ML estimates for possibly hypothetical materials.

crystal  symmetry  theory  remark  result
(10-1) AuAg6S4 surface  Cm, no. 8  ML-r2SCAN  -  surface energy 0.30 J/m²
Sm2Mn12P7  P-6  ML-r2SCAN+rVV10  4f levels left out  predicted band gap 0.00 eV